A fitted model's guesses for real and hypothetical materials:

formula; symmetry; method; spin-orbit-induced spin splitting in the valence band [meV]
Sr11P6HIO27; Pm; ML-r2SCAN + spin-orbit coupling; 0.00
Li2C2S5; Cmcm; ML-r2SCAN + spin-orbit coupling; 0.00
CaYInCl6; P-31c; ML-r2SCAN + spin-orbit coupling; 0.00
Ni3Ta7O20; C2/m; ML-r2SCAN + spin-orbit coupling; 0.00